Machine-learning estimates, not calculations

Calculations on PbTiO3(110) (Pm-3m) deposited on AlP(110) (F-43m) with ML-r2SCAN+rVV10 yield a work of separation W_sep of 2.07 J m-2. Calculations on InTe(111) (Fm-3m) deposited on DyH2(111) (Fm-3m) with ML-r2SCAN+rVV10 yield a work of separation W_sep of 1.36 J m-2. Calculations on P42/mnm MoO2(001) on Pnma Ni3B(001) with ML-r2SCAN+rVV10 yield a work of separation W_sep of 2.47 J m-2. Calculations on IrGe4(10-10) (P3_121) deposited on Nd2O2Se(01-11) (P-3m1) with ML-r2SCAN+rVV10 (remark: this method failed a lab check: work of separation) yield a work of separation W_sep of 0.97 J m-2.